Surrogate-model predictions

We ran ML-predicted HSE06 on a Na-for-B substitution neighboring a Li-for-B substitution in h-BN (#194) and found that its complex binding energy (energy released on pairing) for EF at the CBM is -1.71 eV.

When a Ta-for-Zn substitution neighboring a P-for-Ga substitution in indium gallium zinc oxide InGaZnO₄ (#10) (ordered alloy) is calculated with ML-estimated HSE06, the complex binding energy (energy released on pairing) for EF at the VBM is -1.32 eV.